# Learned estimates of DFT results for known or invented materials (not simulated directly)

We ran ML-r2SCAN with HSE06 band edges on interstitial O in Cs2Sr2NpO6 in C2/m (remark: further charges may be stable) and found that its acceptor ionization energy (0/-1) is 2.15 eV.
When a vacancy on the S sublattice (V_S) in ZnGa₂S₄ in No. 82 is calculated with ML-HSE06 hybrid DFT (remark: further charges may be stable), the acceptor ionization energy (0/-1) is 2.84 eV.
When a substitutional N impurity at the Se site (N_Se) in ZnSb₂Se₂S in No. 36 is calculated with ML-r2SCAN+rVV10 with HSE06 band edges (remark: further charges may be stable), the acceptor ionization energy (0/-1) is 0.01 eV.
When a substitutional Cr impurity at the Ge site (Cr_Ge) in Ag₂CdGeTe₂Se₂ in No. 5 is calculated with ML-r2SCAN+rVV10 with HSE06 band edges (remark: further charges may be stable), the acceptor ionization energy (0/-1) is 0.66 eV.
When a substitutional vanadium impurity at the Zn site in Cd₂ZnSe₂S in No. 36 is calculated with ML-r2SCAN+rVV10 with HSE06 band edges (remark: further charges may be stable), the acceptor ionization energy (0/-1) is 2.63 eV.
We ran ML-r2SCAN with HSE06 band edges on a substitutional C impurity at the P site (C_P) in MnP₄ in No. 9 (remark: further charges may be stable) and found that its acceptor ionization energy (0/-1) is 0.62 eV.
When C on O's site in BiReTeO6 in P312 is calculated with ML-r2SCAN with HSE06 band edges (remark: further charges may be stable), the acceptor ionization energy (0/-1) is 0.55 eV.
We ran ML-HSE06 hybrid DFT on K on Zn's site in KZnAs in P4/nmm (remark: further charges may be stable) and found that its acceptor ionization energy (0/-1) is 0.04 eV.
When a substitutional In impurity at the Si site (In_Si) in Cu₂BeSiTe₄ in No. 121 is calculated with ML-HSE06 hybrid DFT (remark: further charges may be stable), the acceptor ionization energy (0/-1) is 0.04 eV.
When a substitutional Li impurity at the Sr site (Li_Sr) in Sr₂In₂O₅ in No. 46 is calculated with ML-r2SCAN with HSE06 band edges (remark: further charges may be stable), the acceptor ionization energy (0/-1) is 0.36 eV.
We ran ML-DD-RSH-CAM on a vacancy on the P sublattice (V_P) in ordered CdGeAs₀.₅P₁.₅ in No. 5 (remark: further charges may be stable) and found that its acceptor ionization energy (0/-1) is 0.59 eV.
When N on S's site in Li2ZrSnS4 in P2/c is calculated with ML-HSE06 hybrid DFT (remark: further charges may be stable), the acceptor ionization energy (0/-1) is 0.00 eV.
When a vacancy on the Tl sublattice (V_Tl) in Tl₂InBSe₄ in No. 82 is calculated with ML-HSE06 hybrid DFT (remark: further charges may be stable), the acceptor ionization energy (0/-1) is 0.05 eV.
We ran ML-r2SCAN with HSE06 band edges on a substitutional N impurity at the O site (N_O) in Ag₂SeO₃ in No. 14 (remark: further charges may be stable) and found that its acceptor ionization energy (0/-1) is 1.35 eV.
When a substitutional Cu impurity at the Si site (Cu_Si) in Ag₂CdSiTe₄ in No. 121 is calculated with ML-r2SCAN+rVV10 with HSE06 band edges (remark: further charges may be stable), the acceptor ionization energy (0/-1) is 0.35 eV.
When a substitutional N impurity at the Te site (N_Te) in Ba₄In₂Te₂Se₅ in No. 127 is calculated with ML-HSE06 hybrid DFT (remark: further charges may be stable), the acceptor ionization energy (0/-1) is 1.26 eV.
When a substitutional N impurity at the O site (N_O) in Mg₂GeO₄ in No. 74 is calculated with ML-r2SCAN with HSE06 band edges (remark: further charges may be stable), the acceptor ionization energy (0/-1) is 2.65 eV.
We ran ML-r2SCAN with HSE06 band edges on a substitutional N impurity at the O site (N_O) in SiO₂ in No. 9 (remark: further charges may be stable) and found that its acceptor ionization energy (0/-1) is 3.79 eV.
When a substitutional N impurity at the Se site (N_Se) in ordered AgGaTe₀.₅Se₁.₅ in No. 5 is calculated with ML-HSE06 hybrid DFT (remark: further charges may be stable), the acceptor ionization energy (0/-1) is 0.04 eV.
We ran ML-r2SCAN with HSE06 band edges on a vacancy on the H sublattice (V_H) in Sr₂GdHO₃ in No. 129 (remark: further charges may be stable) and found that its acceptor ionization energy (0/-1) is 3.96 eV.
When a vacancy on the Tl sublattice (V_Tl) in TlAgCd₂Se₄ in No. 82 is calculated with ML-r2SCAN+rVV10 with HSE06 band edges (remark: further charges may be stable), the acceptor ionization energy (0/-1) is 0.46 eV.
When Te vacancy in KAlSb3Te3Se5 in C2 is calculated with ML-DD-RSH-CAM (remark: further charges may be stable), the acceptor ionization energy (0/-1) is 0.94 eV.
We ran ML-r2SCAN with HSE06 band edges on a substitutional F impurity at the O site (F_O) in Mo₂Sb₂O₁₁ in No. 155 (remark: further charges may be stable) and found that its acceptor ionization energy (0/-1) is 4.08 eV.
When a vacancy on the O sublattice (V_O) in SiOS in No. 14 is calculated with ML-r2SCAN+rVV10 with HSE06 band edges (remark: further charges may be stable), the acceptor ionization energy (0/-1) is 4.76 eV.